Estimated by a model fitted to DFT

At the ML-predicted HSE level, beryllium on the boron site neighboring titanium on the boron site in h-boron nitride shows a binding energy (positive if they attract) (Be_B(0) + Ti_B(+1) → Be_B–Ti_B(+1)) of 0.73 eV. According to ML-predicted HSE, nitrogen on the aluminum site neighboring lithium at an interstitial site in aluminum nitride has a binding energy (positive if they attract) (Fermi level at mid-gap) of 1.6 eV. At the ML-predicted HSE level, a vacancy on the nitrogen sublattice neighboring iron at an interstitial site in beta-silicon nitride shows a binding energy (positive if they attract) (v_N(+1) + Fe_i(+2) → v_N–Fe_i(+3)) of -0.13 eV. According to ML-estimated r²SCAN, $\mathrm{B_{i}}$ migration in gallium antimonide (-1 charge state) has a migration barrier of 0.71 eV.